A fitted model's guesses for materials that may not exist:

ML-r²SCAN gives tetragonal Nb7O8 (P-4m2) an Im ε_inter at ħω = 0.75 eV of 19.2.

ML-r²SCAN predicts that tetragonal Cu4BaSi3 (P4/mmm) has an Im ε_inter at ħω = 0.75 eV of 33.0.

ML-r²SCAN gives BaIr4Ga6 (Cmmm) an Im ε_inter at ħω = 0.75 eV of 47.0.

ML-r2SCAN+U predicts that MnCaTiTaO6 (F-43m) has an Im ε_inter at ħω = 0.75 eV of 1.16.

ML-r²SCAN gives tetragonal Pd3BaAs (I4mm) an Im ε_inter at ħω = 0.75 eV of 19.2.

ML-r²SCAN predicts that tetragonal Ni15Nb2Ti18Ta (P4mm) has an Im ε_inter at ħω = 0.75 eV of 66.

ML-r²SCAN predicts that trigonal Tb2CrS3 (P-3m1) has an Im ε_inter at ħω = 0.75 eV of 21.1.

ML-r²SCAN gives Hf3TiTlV2Cu (P4mm) an Im ε_inter at ħω = 0.75 eV of 36.9.

ML-r²SCAN predicts that hexagonal Zr2Sc3Si3 (P63/mcm) has an Im ε_inter at ħω = 0.75 eV of 26.4.

ML-r²SCAN gives Al7Zn23Cu4Si14Ag2 (C2/m) an Im ε_inter at ħω = 0.75 eV of 38.1.

ML-r2SCAN+rVV10 gives tetragonal In2MnCuSe4 (I-42m) an Im ε_inter at ħω = 0.75 eV of 4.28.

ML-r²SCAN gives rhombohedral Re6P13 (R-3) an Im ε_inter at ħω = 0.75 eV of 7.0.